Surrogate-model predictions

1. LaCu2(0001) (P6/mmm)/Na2O(111) (Fm-3m): ML-r2SCAN+rVV10 (remark: this method failed a lab check: work of separation) interfacial work of separation 0.77 J/m2